AgBiSeS in P63mc by ML-HSE06 hybrid DFT → high-frequency dielectric constant 11.6
Zr<sub>2</sub>Sb<sub>2</sub>O<sub>7</sub> in No. 15 by ML-r2SCAN meta-GGA → electronic part of the relative permittivity at the r²SCAN level 5.06
sodium niobium vanadium oxide Na<sub>8</sub>NbV<sub>7</sub>O<sub>24</sub> in No. 111 by ML-r2SCAN meta-GGA → electronic part of the relative permittivity at the r²SCAN level 3.16
CsLaTa2O7 in Pmc21 by ML-r2SCAN meta-GGA → electronic part of the relative permittivity at the r²SCAN level 4.13
LiZnScMoN<sub>4</sub> in No. 7 by ML-r2SCAN meta-GGA → electronic part of the relative permittivity at the r²SCAN level 6.47
Pb5Mn3W2O15 in P-4 by ML-r2SCAN meta-GGA → high-frequency dielectric constant 5.82
lithium indium thorium chloride LiInThCl<sub>6</sub> in No. 221 by ML-r²SCAN and r²SCAN+rVV10 → high-frequency dielectric constant 3.35
calcium vanadium cobalt oxide CaV<sub>4</sub>CoO<sub>11</sub> in No. 2 by ML-HSE06 hybrid DFT → high-frequency dielectric constant 4.25
thallium gallium aluminum iodide TlGaAlI<sub>3</sub> in No. 11 by ML-HSE06, on the structure from r²SCAN+rVV10 → ε<sub>∞</sub> (HSE06) 7.58
Ba6SrZrV2O14 in Pa-3 by ML-HSE06 hybrid DFT → high-frequency dielectric constant 3.78
LiVO<sub>2</sub>(IO<sub>3</sub>)<sub>2</sub> in No. 14 by ML-r²SCAN and HSE06 → high-frequency dielectric constant 3.79
HgB<sub>4</sub>O<sub>6</sub>F<sub>2</sub> in No. 2 by ML-HSE06 hybrid DFT → high-frequency dielectric constant 2.50
strontium magnesium vanadium oxide Sr<sub>2</sub>MgV<sub>3</sub>O<sub>11</sub> in No. 2 by ML-r2SCAN meta-GGA → high-frequency dielectric constant 4.10
NaAmP<sub>2</sub>S<sub>6</sub> in No. 2 by ML-HSEsol → high-frequency dielectric constant 5.02
La<sub>2</sub>SiO<sub>4</sub>S in No. 57 by ML-HSE06 hybrid DFT → high-frequency dielectric constant 4.34
HgZn2Se3 in Cc by ML-r2SCAN meta-GGA → electronic part of the relative permittivity at the r²SCAN level 7.89